Read every value below as a machine-learned estimate of what the stated method would give, not as a calculation or measurement. Some random noise has been added.

For the interfacial dopant segregation energy for cobalt at an interstitial site sitting between the Al0.6Ti0.4O1.7 film and the Si(001) surface (remark: an idealized interface; a learned potential made the glass), the ML-r2SCAN meta-GGA value is -0.45 eV.
For vanadium at an interstitial site at the interface that Si(001) forms with CuS2 (remark: an idealized interface), the ML-r2SCAN meta-GGA interfacial segregation energy is -2.7 eV.
We consider the TiRu (relaxed from COD 1537946)/Si(001) interface with one carbon atom in an interstitial position (remark: an idealized interface), for which the ML-r2SCAN meta-GGA interface segregation energy is -1.9 eV.
ML-r2SCAN meta-GGA | an interface between RhGe (MnP type) and Si(001) containing one zirconium atom in an interstitial position (remark: an idealized interface) | dopant segregation energy (positive if the dopant prefers the semiconductor interior to every interface site) | -2.80 eV
The ML-r2SCAN meta-GGA segregation energy per dopant atom for one boron atom in place of a host Si atom at the interface of Y2Au on Si(110) (remark: an idealized interface) is about -0.87 eV.
For platinum at an interstitial site at an interface site in the Y2In (relaxed from COD 1539401)/Si(111) stack (remark: an idealized interface), the ML-r2SCAN meta-GGA energy of segregation (dopant at the optimal interface site minus dopant in the semiconductor) is -3.74 eV.
Going by ML-r2SCAN meta-GGA, the segregation energy for interstitial scandium at an interface site in the TiSi2/Ge(001) stack (remark: an idealized interface) should be -2.5 eV.
If you need the segregation energy (dopant energy at the best interface site minus that inside the semiconductor) for a single lithium interstitial in the interfacial region of Mo3Ge/Ge(110) (remark: an idealized interface), ML-r2SCAN meta-GGA gives -1.4 eV.
Our ML-r2SCAN meta-GGA estimate of the dopant segregation energy (best interface site relative to the semiconductor interior, negative if the interface is preferred) for the sulfur-on-Ge substitution at the Ge(111) face beneath a layer of NiSi (remark: an idealized interface) is -2.1 eV.
ML-r2SCAN meta-GGA puts the energy of segregation (dopant at the optimal interface site minus dopant in the semiconductor) for bismuth substituting for Si at the plane of contact between Cu (fcc) and Si(111) (remark: an idealized interface) at about -0.8 eV.
The table lists the ML-r2SCAN meta-GGA best-site segregation energy (interface minus semiconductor interior) for the Os/Si(110) heterointerface hosting arsenic occupying one Si site (remark: an idealized interface) as about -0.9 eV.
Based on ML-r2SCAN meta-GGA, the solute segregation energy (energy with the dopant at its preferred interface site less that with it in the semiconductor) for an interstitial tantalum atom at the interface of Ge(001) with an overlayer of LaSi (remark: an idealized interface) is estimated at -3.45 eV.
The best-site segregation energy that ML-r2SCAN meta-GGA assigns to a single vanadium interstitial placed at the LaSi2 (ThSi2 type)-on-SiGe(110) interface (remark: an idealized interface) is -1.7 eV.
With the ML-r2SCAN meta-GGA functional, the segregation energy (energy change on moving the dopant from inside the semiconductor to its most stable interface site) for the gold interstitial sitting between the Mo2C film and the SiGe(001) surface (remark: an idealized interface) works out to -2.78 eV.
ML-r2SCAN meta-GGA predicts the interface segregation energy (lowest-energy interface site minus semiconductor bulk site) for an extra copper atom between lattice sites at the interface between Y5Sn3 and Si(001) (remark: an idealized interface) to be -1.33 eV.
